Calculated results with some random noise added

Crystal & Symmetry & System & Theory & Remark & Result \\
\hline
cubic Y$_{2}$O$_{3}$ & - & Si at the Y position neighboring Si at the Y position (Si$_{\mathrm{Y}}$–Si$_{\mathrm{Y}}$) & approximate DFT-HSE06 & the host may rearrange around Si_Y–Si_Y(+4) & E$_{bind}$ (Si$_{\mathrm{Y}}$ (q = +2) + Si$_{\mathrm{Y}}$ (q = +2) ⇌ (Si$_{\mathrm{Y}}$-Si$_{\mathrm{Y}}$) (q = +4), positive = bound) 0.21 eV \\
β-Si$_{3}$N$_{4}$ & - & C at the Si position neighboring C at the Si position (C$_{\mathrm{Si}}$–C$_{\mathrm{Si}}$) & approximate DFT-HSE06 & - & E$_{bind}$ (C$_{\mathrm{Si}}$ (q = -2) + C$_{\mathrm{Si}}$ (q = 0) ⇌ (C$_{\mathrm{Si}}$-C$_{\mathrm{Si}}$) (q = -2), positive = bound) 2.2 eV \\
wurtzite AlN & P63mc & Hf on Al's site next to interstitial H & approximate DFT-HSE06 & - & E$_{bind}$ (p-type limit, E$_{F}$ = E$_{v}$, positive = bound) -0.33 eV \\
hexagonal La$_{2}$O$_{3}$ & #164 & Zr at the La position neighboring Ge at the La position (Zr$_{\mathrm{La}}$–Ge$_{\mathrm{La}}$) & approximate DFT-HSE06 & - & E$_{bind}$ (E$_{F}$ = E$_{v}$ + E$_{g}$/2, positive = bound) 0.42 eV \\
monoclinic HfO$_{2}$ & #14 & Ti at the Hf position neighboring In at the Hf position (Ti$_{\mathrm{Hf}}$–In$_{\mathrm{Hf}}$) & approximate DFT-HSE06 & the host may rearrange around In_Hf–Ti_Hf(+1); the host may rearrange around In_Hf(+1) & E$_{bind}$ (In$_{\mathrm{Hf}}$ (q = +1) + Ti$_{\mathrm{Hf}}$ (q = 0) ⇌ (In$_{\mathrm{Hf}}$-Ti$_{\mathrm{Hf}}$) (q = +1), positive = bound) 0.16 eV \\
rutile SnO$_{2}$ & #136 & Sb at the Sn position neighboring F at the O position (Sb$_{\mathrm{Sn}}$–F$_{\mathrm{O}}$) & approximate DFT-HSE06 & - & E$_{bind}$ (neutral pair from neutral constituents, positive = bound) -0.54 eV \\
h-BN & - & H interstitial neighboring Mg at the B position (H$_{\mathrm{i}}$–Mg$_{\mathrm{B}}$) & approximate DFT-HSE06 & - & E$_{bind}$ (Mg$_{\mathrm{B}}$ (q = 0) + H$_{\mathrm{i}}$ (q = +1) ⇌ (Mg$_{\mathrm{B}}$-H$_{\mathrm{i}}$) (q = +1), positive = bound) 2.2 eV \\
Si & - & substitutional S atom neighboring a substitutional Ga atom (S$_{\mathrm{Si}}$–Ga$_{\mathrm{Si}}$) & approximate DFT-HSE06 & - & E$_{bind}$ (Ga$_{\mathrm{Si}}$ (q = -1) + S$_{\mathrm{Si}}$ (q = +2) ⇌ (Ga$_{\mathrm{Si}}$-S$_{\mathrm{Si}}$) (q = +1), positive = bound) 1.33 eV \\
α-quartz SiO$_{2}$ & #154 & Na interstitial neighboring C at the O position (Na$_{\mathrm{i}}$–C$_{\mathrm{O}}$) & approximate DFT-HSE06 & C_O–Na_i(+2) may not be converged & E$_{bind}$ (C$_{\mathrm{O}}$ (q = +1) + Na$_{\mathrm{i}}$ (q = +1) ⇌ (C$_{\mathrm{O}}$-Na$_{\mathrm{i}}$) (q = +2), positive = bound) -0.29 eV \\
C & Fd-3m & S on C's site next to interstitial C & approximate DFT-HSE06 & the host may rearrange around S_C–C_i(0) & E$_{bind}$ (neutral pair from neutral constituents, positive = bound) 5.96 eV \\
cuprite Cu$_{2}$O & - & H interstitial neighboring the H interstitial (H$_{\mathrm{i}}$–H$_{\mathrm{i}}$) & approximate DFT-HSE06 & - & E$_{bind}$ (neutral pair from neutral constituents, positive = bound) 1.09 eV \\
GaN & - & F interstitial neighboring Mn at the Ga position (F$_{\mathrm{i}}$–Mn$_{\mathrm{Ga}}$) & approximate DFT-HSE06 & Mn_Ga–F_i can rearrange into a lower defect; F_i can rearrange into a lower defect & E$_{bind}$ (p-type limit, E$_{F}$ = E$_{v}$, positive = bound) 0.64 eV \\
zircon-type HfSiO$_{4}$ & - & O monovacancy neighboring P at the Si position (V$_{\mathrm{O}}$–P$_{\mathrm{Si}}$) & approximate DFT-HSE06 & - & E$_{bind}$ (P$_{\mathrm{Si}}$ (q = -1) + V$_{\mathrm{O}}$ (q = -2) ⇌ (P$_{\mathrm{Si}}$-V$_{\mathrm{O}}$) (q = -3), positive = bound) 2.26 eV \\
2H-MoS$_{2}$ & #194 & Mo monovacancy neighboring Ti at the Mo position (V$_{\mathrm{Mo}}$–Ti$_{\mathrm{Mo}}$) & approximate DFT-HSE06 & Ti_Mo–v_Mo(-3) may not be converged; v_Mo(-3) may not be converged & E$_{bind}$ (n-type limit, E$_{F}$ = E$_{c}$, positive = bound) -0.66 eV \\
theta-Al$_{2}$O$_{3}$ & - & Si at the Al position neighboring Hf at the Al position (Si$_{\mathrm{Al}}$–Hf$_{\mathrm{Al}}$) & approximate DFT-HSE06 & - & E$_{bind}$ (n-type limit, E$_{F}$ = E$_{c}$, positive = bound) 1.37 eV \\
beta-Ga$_{2}$O$_{3}$ & - & N at the O position neighboring Al at the Ga position (N$_{\mathrm{O}}$–Al$_{\mathrm{Ga}}$) & approximate DFT-HSE06 & - & E$_{bind}$ (n-type limit, E$_{F}$ = E$_{c}$, positive = bound) 0.01 eV \\
AlAs & - & arsenic–aluminum divacancy (V$_{\mathrm{As}}$–V$_{\mathrm{Al}}$) & approximate DFT-HSE06 & v_Al can rearrange into a lower defect & E$_{bind}$ (V$_{\mathrm{Al}}$ (q = -1) + V$_{\mathrm{As}}$ (q = +1) ⇌ (V$_{\mathrm{Al}}$-V$_{\mathrm{As}}$) (q = 0), positive = bound) 2.23 eV \\
monoclinic ZrO$_{2}$ & #14 & Mg at the Zr position neighboring Mg at the Zr position (Mg$_{\mathrm{Zr}}$–Mg$_{\mathrm{Zr}}$) & approximate DFT-HSE06 & the host may rearrange around Mg_Zr–Mg_Zr(-1) & E$_{bind}$ (Mg$_{\mathrm{Zr}}$ (q = -1) + Mg$_{\mathrm{Zr}}$ (q = 0) ⇌ (Mg$_{\mathrm{Zr}}$-Mg$_{\mathrm{Zr}}$) (q = -1), positive = bound) 1.27 eV \\
InGaZnO$_{4}$ & #10 & Zn antisite on the Ga site neighboring a Zn antisite on the Ga site (Zn$_{\mathrm{Ga}}$–Zn$_{\mathrm{Ga}}$), alloy with ordered site occupancy & approximate DFT-HSE06 & - & E$_{bind}$ (E$_{F}$ = E$_{v}$ + E$_{g}$/2, positive = bound) -0.48 eV \\
alpha-SnO & - & Sn monovacancy neighboring N at the O position (V$_{\mathrm{Sn}}$–N$_{\mathrm{O}}$) & approximate DFT-HSE06 & - & E$_{bind}$ (N$_{\mathrm{O}}$ (q = -1) + V$_{\mathrm{Sn}}$ (q = -2) + 2 h⁺ ⇌ (N$_{\mathrm{O}}$-V$_{\mathrm{Sn}}$) (q = -1), positive = bound) -0.61 eV \\
rhombohedral LaAlO$_{3}$ & #167 & F at the O position neighboring F at the O position (F$_{\mathrm{O}}$–F$_{\mathrm{O}}$) & approximate DFT-HSE06 & - & E$_{bind}$ (E$_{F}$ = E$_{v}$ + E$_{g}$/2, positive = bound) -0.05 eV \\
hexagonal GeO$_{2}$ & - & P at the Ge position neighboring F at the O position (P$_{\mathrm{Ge}}$–F$_{\mathrm{O}}$) & approximate DFT-HSE06 & - & E$_{bind}$ (F$_{\mathrm{O}}$ (q = +1) + P$_{\mathrm{Ge}}$ (q = +1) ⇌ (F$_{\mathrm{O}}$-P$_{\mathrm{Ge}}$) (q = +2), positive = bound) 0.04 eV \\
zinc-blende GaSb & F-43m & Be on Ga's site next to a vacancy of Sb & approximate DFT-HSE06 & v_Sb can rearrange into a lower defect & E$_{bind}$ (E$_{F}$ = E$_{v}$ + E$_{g}$/2, positive = bound) 0.29 eV \\
HfZrO4 & Pc & Al on Zr's site next to F on O's site, an ordered alloy & approximate DFT-HSE06 & - & E$_{bind}$ (Al$_{\mathrm{Zr}}$ (q = -1) + F$_{\mathrm{O}}$ (q = -1) ⇌ (Al$_{\mathrm{Zr}}$-F$_{\mathrm{O}}$) (q = -2), positive = bound) 0.1 eV \\
Ge & - & Sb-vacancy complex (V$_{\mathrm{Ge}}$–Sb$_{\mathrm{Ge}}$) & approximate DFT-HSE06 & - & E$_{bind}$ (Sb$_{\mathrm{Ge}}$ (q = +1) + V$_{\mathrm{Ge}}$ (q = -1) ⇌ (Sb$_{\mathrm{Ge}}$-V$_{\mathrm{Ge}}$) (q = 0), positive = bound) 1.02 eV \\
zinc-blende SiGe & F-43m & C on Si's site next to interstitial H, an ordered alloy & approximate DFT-HSE06 & C_Si–H_i can rearrange into a lower defect; C_Si(0) can rearrange into a lower defect & E$_{bind}$ (C$_{\mathrm{Si}}$ (q = 0) + H$_{\mathrm{i}}$ (q = 0) ⇌ (C$_{\mathrm{Si}}$-H$_{\mathrm{i}}$) (q = 0), positive = bound) 1.5 eV \\
cubic CaF$_{2}$ & - & H interstitial neighboring La at the Ca position (H$_{\mathrm{i}}$–La$_{\mathrm{Ca}}$) & approximate DFT-HSE06 & the host may rearrange around La_Ca–H_i(-1) & E$_{bind}$ (La$_{\mathrm{Ca}}$ (q = 0) + H$_{\mathrm{i}}$ (q = -1) ⇌ (La$_{\mathrm{Ca}}$-H$_{\mathrm{i}}$) (q = -1), positive = bound) 1.14 eV \\
4H-SiC & P63mc & B on Si's site next to Ga on Si's site & approximate DFT-HSE06 & - & E$_{bind}$ (E$_{F}$ = E$_{v}$ + E$_{g}$/2, positive = bound) -0.51 eV \\
InP & - & P antisite on the In site neighboring a P antisite on the In site (P$_{\mathrm{In}}$–P$_{\mathrm{In}}$) & approximate DFT-HSE06 & - & E$_{bind}$ (P$_{\mathrm{In}}$ (q = 0) + P$_{\mathrm{In}}$ (q = 0) + 2 e⁻ ⇌ (P$_{\mathrm{In}}$-P$_{\mathrm{In}}$) (q = -2), positive = bound) 1 eV \\
GaAs & - & H interstitial neighboring S at the As position (H$_{\mathrm{i}}$–S$_{\mathrm{As}}$) & approximate DFT-HSE06 & - & E$_{bind}$ (S$_{\mathrm{As}}$ (q = +1) + H$_{\mathrm{i}}$ (q = -1) ⇌ (S$_{\mathrm{As}}$-H$_{\mathrm{i}}$) (q = 0), positive = bound) 0.84 eV \\
zircon-type ZrSiO$_{4}$ & - & P at the Si position neighboring N at the O position (P$_{\mathrm{Si}}$–N$_{\mathrm{O}}$) & approximate DFT-HSE06 & N_O–P_Si(+6) may not be converged; N_O(+5) can rearrange into a lower defect; N_O(+5) may not be converged; the host may rearrange around N_O(+5) & E$_{bind}$ (N$_{\mathrm{O}}$ (q = +5) + P$_{\mathrm{Si}}$ (q = +1) ⇌ (N$_{\mathrm{O}}$-P$_{\mathrm{Si}}$) (q = +6), positive = bound) -2.54 eV \\